Surrogate-model predictions for possibly hypothetical materials (not calculations):

Compound & Method & Remark & Estimated Tauc gap [eV] \\
\hline
a-Ta–Pb–Al–O (21.9 at.% Ta, 7.2 at.% Pb, 3.6 at.% Al and 67.3 at.% O) & ML-r2SCAN with HSE06's shift & a learned potential made the glass; this method failed a lab check & 4.41 \\
a-Ti–Hf–O (19 at.% Ti, 14.3 at.% Hf and 66.7 at.% O) & ML-r2SCAN with HSE06's shift & a learned potential made the glass; this method failed a lab check & 4.15 \\